HfTi$_{3}$AlB$_{5}$ (Cmcm); ML-r²SCAN, from the Fermi surface; mean plasma frequency 3.3 eV